Surrogate-model predictions

* Cu3PSe4 (010)/BaZnOS (010) stack: estimated r2SCAN+rVV10 work of separation 0.67 J/m²
* Pnma NdRhO3(100) on Cmce BaSiN2(010): estimated r2SCAN+rVV10 work of separation 1.17 J/m²
* Rb3AuO (110)/Si (110) stack: estimated r2SCAN+rVV10 work of separation 0.68 J/m²
* MgB2 (10-11)/YNiSb (100) stack: estimated r2SCAN+rVV10 (remark: this method failed a lab check: work of separation) work of separation 2.08 J/m²
* Cmcm TaB(010) on I4/mmm In(101): estimated r2SCAN+rVV10 work of separation 3.23 J/m²
* TiW (100) [bcc (100)]/MgS (100) stack: estimated r2SCAN+rVV10 (remark: this method failed a lab check: work of separation) work of separation 1.56 J/m²
* P42/mnm RuO2(100) on P21/c As2Se3(010): estimated r2SCAN+rVV10 (remark: this method failed a lab check: work of separation) work of separation 0.45 J/m²
* Zr5Te4 (110)/SrTiO3 (100) stack: estimated r2SCAN+rVV10 (remark: this method failed a lab check: work of separation) work of separation 1.38 J/m²